Values estimated by a neural network for real and hypothetical materials.

1. Ca3Y4Ga2 in #12: ML-DFT (r2SCAN) shear modulus 22.7 GPa